At the ML-HSE06+SOC level, the AlP/Ga0.9375Al0.0625As heterojunction, coherently strained to (001)-oriented GaP (remark: this method failed a lab check) shows an electron barrier from the first layer into the second of 0.55 eV.

At the ML-HSE06+SOC level, the Ge/Ga0.6875In0.3125P heterojunction, coherently strained to (110)-oriented AlAs0.875Sb0.125 (remark: this method failed a lab check) shows an electron barrier from the first layer into the second of 0.28 eV.

At the ML-HSE06+SOC level, the In0.25Al0.25Ga0.5P/Ga0.75In0.25P heterojunction, coherently strained to (001)-oriented Al0.75Ga0.25P (remark: this method failed a lab check) shows an electron barrier from the first layer into the second of 0.14 eV.

According to ML-HSE06+SOC, the MgTe0.25S0.75/AlSb0.4375As0.5625 heterojunction, coherently strained to (001)-oriented InAs (remark: this method failed a lab check) has an electron barrier from the first layer into the second of -0.16 eV.

According to ML-HSE06+SOC, the InP/AlSb0.9375As0.0625 heterojunction, coherently strained to (001)-oriented AlAs0.125Sb0.875 (remark: this method failed a lab check) has an electron barrier from the first layer into the second of 0.97 eV.

At the ML-HSE06+SOC level, the In0.5Ga0.5As0.875P0.125/In0.375Al0.125Ga0.5As heterojunction, coherently strained to (001)-oriented GaAs (remark: this method failed a lab check) shows an electron barrier from the first layer into the second of 0.12 eV.

According to ML-HSE06+SOC, the Ga0.4375In0.5625As/GaP0.5625As0.4375 heterojunction, coherently strained to (001)-oriented GaAs (remark: this method failed a lab check) has an electron barrier from the first layer into the second of 0.66 eV.

At the ML-HSE06+SOC level, the InP0.9375As0.0625/In0.5Al0.3125Ga0.1875P heterojunction, coherently strained to (001)-oriented GaSb (remark: this method failed a lab check) shows an electron barrier from the first layer into the second of 0.34 eV.

According to ML-HSE06+SOC, the Ga0.375Al0.625N/Al0.875In0.125N heterojunction, coherently strained to (0001)-oriented GaN (remark: this method failed a lab check) has an electron barrier from the first layer into the second of -0.13 eV.

At the ML-HSE06+SOC level, the Si/Si0.71875Ge0.15625Sn0.125 heterojunction, coherently strained to (001)-oriented Si0.25Ge0.75 (remark: this method failed a lab check) shows an electron barrier from the first layer into the second of 0.41 eV.

At the ML-HSE06+SOC level, the In0.5625Al0.4375As0.625P0.375/Cd0.5625Zn0.4375S heterojunction, coherently strained to (001)-oriented InAs (remark: this method failed a lab check) shows an electron barrier from the first layer into the second of -0.21 eV.

According to ML-HSE06+SOC, the Ge/Ga0.0625Al0.9375As heterojunction, coherently strained to (001)-oriented Ge (remark: this method failed a lab check) has an electron barrier from the first layer into the second of 0.00 eV.

At the ML-HSE06+SOC level, In0.8125Al0.1875P/GaAs on InP(001) (remark: this method failed a lab check) shows an electron barrier from the first layer into the second of -0.33 eV.

At the ML-HSE06+SOC level, the InSb/Ga0.25Al0.75Sb heterojunction, coherently strained to (001)-oriented GaAs (remark: this method failed a lab check) shows an electron barrier from the first layer into the second of 0.40 eV.

According to ML-HSE06+SOC, the In0.1875Ga0.8125As0.5625P0.4375/Ga0.8125Al0.1875As heterojunction, coherently strained to (001)-oriented GaAs (remark: this method failed a lab check) has an electron barrier from the first layer into the second of 0.07 eV.

At the ML-HSE06+SOC level, Zn0.5Cd0.5S/Al0.625Ga0.375As0.0625P0.9375 on GaP(001) (remark: this method failed a lab check) shows an electron barrier from the first layer into the second of 0.26 eV.

At the ML-HSE06+SOC level, the Ge0.90625Si0.09375/InP0.9375As0.0625 heterojunction, coherently strained to (110)-oriented GaAs (remark: this method failed a lab check) shows an electron barrier from the first layer into the second of -0.06 eV.

At the ML-HSE06+SOC level, In0.4375Ga0.5625Sb/AlSb on InAs(001) (remark: this method failed a lab check) shows an electron barrier from the first layer into the second of 0.50 eV.

At the ML-HSE06+SOC level, AlN/In0.375Ga0.625N on AlN(0001) (remark: this method failed a lab check) shows an electron barrier from the first layer into the second of -1.58 eV.

At the ML-HSE06+SOC level, the GaAs/In0.625Ga0.375As0.1875P0.8125 heterojunction, coherently strained to (001)-oriented GaAs (remark: this method failed a lab check) shows an electron barrier from the first layer into the second of -0.06 eV.

According to ML-HSE06+SOC, the In0.75Ga0.25As0.6875P0.3125/Sn0.125Ge0.875 heterojunction, coherently strained to (001)-oriented InP (remark: this method failed a lab check) has an electron barrier from the first layer into the second of 0.01 eV.

At the ML-HSE06+SOC level, the Cd0.125Zn0.875Se/Al0.875Ga0.125As0.8125P0.1875 heterojunction, coherently strained to (001)-oriented Zn0.75Cd0.25Se (remark: this method failed a lab check) shows an electron barrier from the first layer into the second of 0.20 eV.

According to ML-HSE06+SOC, the Mg0.8125Cd0.1875S/Al0.375Ga0.625As0.875P0.125 heterojunction, coherently strained to (001)-oriented GaAs (remark: this method failed a lab check) has an electron barrier from the first layer into the second of 0.18 eV.

According to ML-HSE06+SOC, the Ga0.875In0.125N/Mg0.3125Cd0.1875Zn0.5O heterojunction, coherently strained to (0001)-oriented ZnO (remark: this method failed a lab check) has an electron barrier from the first layer into the second of -0.04 eV.